compound, symmetry, case, functional, result
dysprosium oxide, C2/m, for T = 300 K, ML-DFT-r2SCAN, isotopically pure lattice thermal conductivity 3.9 W/(m K)
Li3GdP2, R3m, for T = 300 K, ML-r2SCAN+rVV10, isotopically pure lattice thermal conductivity 4.0 W/(m K)
Y3GaS6, Cmc2_1, for T = 300 K, ML-DFT-r2SCAN, isotopically pure lattice thermal conductivity 3.5 W/(m K)
NaLu2AgO4, Pmma, at 300 K, ML-r2SCAN+rVV10, isotopically pure lattice thermal conductivity 6.9 W/(m K)
YScVSe2S2, Cm, for T = 300 K, ML-r2SCAN+rVV10, isotopically pure lattice thermal conductivity 4.3 W/(m K)
Mg4InGa7Te16, P1, -, ML-r2SCAN+rVV10, mean lattice thermal conductivity with one isotope of each element at 300 K by the Boltzmann equation in r2SCAN 2.62 W/(m K)
YGaO3, R3m, temperature: 300, ML-DFT-r2SCAN, mean lattice thermal conductivity with one isotope of each element at 300 K by the Boltzmann equation in r2SCAN 10.1 W/(m K)
CoIn2TiO6, P-1, for T = 300 K, ML-r2SCAN+U, isotopically pure lattice thermal conductivity 6.9 W/(m K)
Ag2HgGeS4, I-42m, -, ML-r2SCAN+rVV10, mean lattice thermal conductivity with one isotope of each element at 300 K by the Boltzmann equation in r2SCAN 0.39 W/(m K)
ZrTeS, P3m1, -, ML-r2SCAN+D4, mean lattice thermal conductivity with one isotope of each element at 300 K by the Boltzmann equation in r2SCAN 8.3 W/(m K)
LaSb5O12, R-3m, for T = 300 K, ML-DFT-r2SCAN, isotopically pure lattice thermal conductivity 5.5 W/(m K)
Ta2Pt3S8, Pbam, for T = 300 K, ML-DFT-r2SCAN, isotopically pure lattice thermal conductivity 16.1 W/(m K)
SmLu3C6N12, I-43m, for T = 300 K, ML-DFT-r2SCAN, isotopically pure lattice thermal conductivity 1.82 W/(m K)
Sr2GeP2, P2_1/c, -, ML-r2SCAN+rVV10, mean lattice thermal conductivity with one isotope of each element at 300 K by the Boltzmann equation in r2SCAN 3.6 W/(m K)
SrBa2MoN4, Pmn2_1, for T = 300 K, ML-DFT-r2SCAN, isotopically pure lattice thermal conductivity 2.82 W/(m K)
SmPS4, I4_1/acd, for T = 300 K, ML-DFT-r2SCAN, isotopically pure lattice thermal conductivity 1.86 W/(m K)
Hg3As4Se5S4, P3, -, ML-r2SCAN+rVV10, mean lattice thermal conductivity with one isotope of each element at 300 K by the Boltzmann equation in r2SCAN 0.50 W/(m K)
Rb2Cu3SbH4O7, C2/c, at 300 K, ML-DFT-r2SCAN, isotopically pure lattice thermal conductivity 1.11 W/(m K)
Y4Ho3Se3Cl3O15, R3c, for T = 300 K, ML-DFT-r2SCAN, isotopically pure lattice thermal conductivity 1.44 W/(m K)
CuZnO2, P4/mmm, -, ML-DFT-r2SCAN, mean lattice thermal conductivity with one isotope of each element at 300 K by the Boltzmann equation in r2SCAN 13.3 W/(m K)
AcY4TlTe8, C2/m, for T = 300 K, ML-r2SCAN+rVV10, isotopically pure lattice thermal conductivity 0.78 W/(m K)
Sr2CePtO6, Fm-3m, -, ML-DFT-r2SCAN, mean lattice thermal conductivity with one isotope of each element at 300 K by the Boltzmann equation in r2SCAN 3.8 W/(m K)
AmTaO4, C2/c, for T = 300 K, ML-DFT-r2SCAN, isotopically pure lattice thermal conductivity 4.9 W/(m K)
cadmium thioaluminate, Fd-3m, -, ML-DFT-r2SCAN, mean lattice thermal conductivity with one isotope of each element at 300 K by the Boltzmann equation in r2SCAN 7.5 W/(m K)
LiBeGaAs2, P-4m2, temperature: 300, ML-DFT-r2SCAN, mean lattice thermal conductivity with one isotope of each element at 300 K by the Boltzmann equation in r2SCAN 13.2 W/(m K)
Ni2Ge(Ta2O7)2, C2/c, for T = 300 K, ML-r2SCAN+U, isotopically pure lattice thermal conductivity 4.9 W/(m K)
NaLiCaGeTe2Se2, I-4, -, ML-r2SCAN+rVV10, mean lattice thermal conductivity with one isotope of each element at 300 K by the Boltzmann equation in r2SCAN 0.68 W/(m K)
Mg2Cd2Si3GeAs8, C2/m, for T = 300 K, ML-DFT-r2SCAN, isotopically pure lattice thermal conductivity 5.5 W/(m K)
NaAcPo2, R-3m, -, ML-r2SCAN+rVV10, mean lattice thermal conductivity with one isotope of each element at 300 K by the Boltzmann equation in r2SCAN 1.52 W/(m K)
YIn7Al24P32, P-43m, for T = 300 K, ML-DFT-r2SCAN, isotopically pure lattice thermal conductivity 22.4 W/(m K)
CdNi(SO4)2, C2/m, for T = 300 K, ML-r2SCAN+U, isotopically pure lattice thermal conductivity 2.25 W/(m K)
Ca4Hf3TiO12, I4mm, for T = 300 K, ML-DFT-r2SCAN, isotopically pure lattice thermal conductivity 2.43 W/(m K)